# Neural-network predictions for materials that may not exist

BiLu0.5Al0.5O3–LaLu0.25Sc0.75O3 heterointerface, pseudomorphic on CaHfO3(001) by an ML model of a dielectric-dependent hybrid + SOC (remark: this method failed a lab check) -> valence band offset ΔE_v (positive if lower in LaSc0.75Lu0.25O3) 0.3 eV
PbTiO3/CaZrO3 on PrScO3(001) by an ML model of a dielectric-dependent hybrid + SOC (remark: this method failed a lab check) -> valence band offset ΔE_v (positive if lower in CaZrO3) 1.5 eV
β-Al1.25In0.25Ga0.5O3–β-Ga0.75Al1.25O3 heterointerface, pseudomorphic on β-Ga2O3(−201) by an ML model of a dielectric-dependent hybrid + SOC (remark: this method failed a lab check) -> valence band offset ΔE_v (positive if lower in β-Al1.25Ga0.75O3) 0.2 eV
Pb0.5Ca0.5HfO3–BiLu0.75Sc0.25O3 heterointerface, pseudomorphic on Ca0.5Pb0.5HfO3(001) by an ML model of a dielectric-dependent hybrid + SOC (remark: this method failed a lab check) -> valence band offset ΔE_v (positive if lower in BiSc0.25Lu0.75O3) 0.1 eV
β-Al0.25In0.25Ga1.5O3–β-Ga1.5Al0.5O3 heterointerface, pseudomorphic on β-Al0.25Ga1.75O3(010) by an ML model of a dielectric-dependent hybrid + SOC (remark: this method failed a lab check) -> valence band offset ΔE_v (positive if lower in β-Al0.5Ga1.5O3) 0.0 eV
LaYO3/LaInO3 on Sr0.5Pb0.5SnO3(001) by an ML model of a dielectric-dependent hybrid + SOC (remark: this method failed a lab check) -> valence band offset ΔE_v (positive if lower in LaInO3) -0.2 eV
β-In0.5Al1.5O3–β-Ga1.5Al0.5O3 heterointerface, pseudomorphic on β-AlGaO3(001) by an ML model of a dielectric-dependent hybrid + SOC (remark: this method failed a lab check) -> valence band offset ΔE_v (positive if lower in β-Al0.5Ga1.5O3) -0.2 eV
β-Al0.5In0.5GaO3/β-AlIn0.5Ga0.5O3 on β-Al0.25Ga1.75O3(010) by an ML model of a dielectric-dependent hybrid + SOC (remark: this method failed a lab check) -> valence band offset ΔE_v (positive if lower in β-AlIn0.5Ga0.5O3) 0.3 eV
PbHfO3–Bi0.5Y0.5ScO3 heterointerface, pseudomorphic on BiInO3(001) by an ML model of a dielectric-dependent hybrid + SOC (remark: this method failed a lab check) -> valence band offset ΔE_v (positive if lower in Y0.5Bi0.5ScO3) 0.1 eV
LaInO3–KSb0.5Ta0.5O3 heterointerface, pseudomorphic on BaHf0.25Ti0.75O3(001) by an ML model of a dielectric-dependent hybrid + SOC (remark: this method failed a lab check) -> valence band offset ΔE_v (positive if lower in KTa0.5Sb0.5O3) 0.5 eV
PbTiO3–KNbO3 heterointerface, pseudomorphic on BaTiO3(001) by an ML model of a dielectric-dependent hybrid + SOC (remark: this method failed a lab check) -> valence band offset ΔE_v (positive if lower in KNbO3) 1.0 eV
LaAl0.75Sc0.25O3/Ba0.5Pb0.5Hf0.25Ti0.75O3 on SrTiO3(001) by an ML model of a dielectric-dependent hybrid + SOC (remark: this method failed a lab check) -> valence band offset ΔE_v (positive if lower in Ba0.5Pb0.5Hf0.25Ti0.75O3) -0.9 eV